Estimated by a model fitted to DFT

Q: What does ML-HSE06 give for substitutional Ge on the Ga site paired with a single N interstitial at nearest-neighbour distance in β-Ga2O3 in C2/m (remark: shallow levels aren't counted)?
A: The ε(+3/+2) above the valence band maximum is 0.91 eV.

Q: What does ML-HSE06 give for substitutional Zn on the Al site next to an extra Cl atom between lattice sites in sapphire (Al2O3) (remark: shallow levels aren't counted)?
A: The transition level above valence band (-1/-2) is 4.93 eV.

Task: estimate the ML-HSE06 result for a nearest-neighbor pair of a N_i interstitial and tellurium replacing an antimony atom in zinc-blende GaSb in F-43m.
Answer: binding energy of the neutral pair 1.33 eV

Q: What does ML-HSE06 give for Ca occupying one Si site paired with Lu substituting for Si at nearest-neighbour distance in β-Si3N4 in P63/m (remark: shallow levels aren't counted)?
A: The transition level above valence band (+2/+1) is 0.01 eV.

Task: estimate the ML-HSE06 result for the Zr_C-V_C pair in charge state +2 in SiC (4H).
Answer: migration barrier 5.84 eV

Task: estimate the estimated HSE06 result for Al on the Ga site next to interstitial Cr in wurtzite GaN (remark: shallow levels aren't counted).
Answer: transition level above valence band (+3/+2) 0.58 eV

Q: What does ML-predicted HSE06 give for Mo on Hf's site next to Ti on Hf's site in monoclinic HfO2 in P21/c (remark: shallow levels aren't counted)?
A: The 0/-1 level below the conduction band minimum is 1.97 eV.

Task: estimate the ML-estimated HSE06 result for the 1NN complex of Cl substituting for O with the Ba_Ge substitutional defect in rutile GeO2 in P42/mnm.
Answer: binding energy of the pair in charge state +2 0.62 eV

Task: estimate the surrogate r2SCAN result for As on the Cu site paired with a Cu vacancy in Cu (fcc).
Answer: rate-limiting migration barrier 0.82 eV

Q: What does surrogate r2SCAN give for Nb_int [+1] in Si in Fd-3m (diamond-cubic)?
A: The diffusion barrier is 2.1 eV.

Q: What does surrogate HSE06 give for Pd replacing a Si atom next to Sb substituting for Si in zinc-blende SiGe in F-43m (an ordered alloy)?
A: The fixed-charge binding energy for Pd_Si(0) + Sb_Si(+1) → Pd_Si–Sb_Si(+1) is 0.08 eV.

Q: What does surrogate HSE06 give for substitutional Hf on the Si sublattice paired with a vacancy on the Zr site in zircon-type ZrSiO4?
A: The association energy for Hf_Si(0) + v_Zr(-2) → Hf_Si–v_Zr(-2) is 0.91 eV.

Q: What does surrogate HSE06 give for the Ta-on-Al substitution immediately neighbouring the Al-on-N substitution in wurtzite AlN in P63mc (remark: shallow levels aren't counted)?
A: The +1/0 thermodynamic level (from VBM) is 3.3 eV.

Q: What does ML-HSE06 give for a V_O vacancy paired with a Cl interstitial in rutile SnO2?
A: The binding energy (positive if they attract) (between neutral defects) is 1.16 eV.

Q: What does ML-HSE06 give for the C_Hf-W_Hf complex in HfZrO4 in Pc (an ordered alloy) (remark: shallow levels aren't counted)?
A: The transition level above valence band (0/-1) is 4.21 eV.

Task: estimate the estimated HSE06 result for Ti on Zn's site next to a vacancy of O in InGaZnO4 in P2/m (an ordered alloy).
Answer: binding energy (positive if they attract) (between neutral defects) -0.23 eV